A fitted model's guesses for materials that may not exist.

ML-r2SCAN with HSE06's shift predicts that a-Al0.39Y0.33La0.19Mg0.09O0.582N0.582 (remark: a learned potential made the glass; this method failed a lab check) has an estimated Tauc gap of 3.44 eV.

ML-r2SCAN+rVV10 predicts that SrMn2SbBr3 in P4/mmm has an estimated electronic band gap of 0.79 eV.

ML-r2SCAN+rVV10 predicts that triclinic C20H16Mn2N10O16 in P-1 has a shear modulus of elasticity of 10.6 GPa.

ML-r2SCAN+rVV10 gives AlB2-type YSi2(10-11) on a tetragonal Ba4Sb2O(001) substrate (remark: this method failed a lab check) a work of separation of 0.72 J m-2.

an ML model of the study of a defect (r2SCAN, against HSE06's band edges) predicts that the Zn_i defect in orthorhombic ZnAl2SnO6 in Pna21 (remark: further charges may be stable) has a ΔEf of the defect at midgap under optimal growth conditions for its formation of 0.70 eV.

ML-r2SCAN+rVV10 gives PbSn15S32 in R-3m (at 300 K) a lattice contribution to thermal conductivity in the isotopically pure limit of 5.5 W/m-K.

ML-HSE06 gives orthorhombic FeTi2F8 in Immm an estimated electronic band gap of 1.44 eV.

ML-r2SCAN gives the (110) surface of AlAg4Au in F-43m a surface energy of 0.90 J m-2.

ML-r2SCAN+rVV10 gives the (111) surface of cubic Cs2TeBr6 (cesium tellurium bromide) in Fm-3m a surface energy of 0.17 J m-2.

ML-r2SCAN+rVV10 with HSE06 band edges gives the ML Sb2Te3/Td-WTe2 interface (remark: this method failed a lab check) a Schottky barrier height for electrons of 0.29 eV.

ML-HSE06 with spin–orbit coupling predicts that In0.375Al0.625As/Zn0.25Mg0.75Se0.75Te0.25 on InSb(001) (remark: this method failed a lab check) has a conduction band offset ΔEc (positive if lower in In0.375Al0.625As) of 0.55 eV.

ML-r2SCAN gives the (10-11) surface of Zr6Nb6AlZnGa15 in R-3 a surface energy of 1.71 J m-2.

ML-r2SCAN predicts that a-SiO2/(Ho,Rb)Ox/a-HfO2 (Ho:Rb = 75:25 in the interlayer) (remark: a learned potential made the glass; this method failed a lab check; the HfO2 is largely crystalline) has a threshold voltage shift of -0.762 V.

ML-r2SCAN gives cubic Zn3Ir in Fm-3m a bulk modulus B of 160 GPa.

ML-r2SCAN+rVV10 predicts that the (110) surface of Cd2TeS in I-42d has an ionization potential (IP) of 5.85 eV.

ML-r2SCAN and r2SCAN+rVV10 predicts that triclinic Sc3Al7Te15 in P-1 has a static εr of 11.2.